# Estimates from a network trained on simulations for possibly hypothetical materials (not simulated directly)

At the ML-r2SCAN+rVV10 with HSE06 band edges level, the CeO2 (111)/CuAu (101) interface shows an electron barrier of 0.86 eV.

According to ML-r2SCAN+rVV10 with HSE06 band edges, Ti(0001) on Na2O(110) (antifluorite structure) has an electron barrier of -0.03 eV.

According to ML-r2SCAN+rVV10 with HSE06 band edges, Cu3Au(111) on HfO2(−111) (baddeleyite structure) has an electron barrier of 2.10 eV.

At the ML-r2SCAN+rVV10 with HSE06 band edges level, the Y2SiO5 (001)/Pt (001) interface shows an electron barrier of 4.09 eV.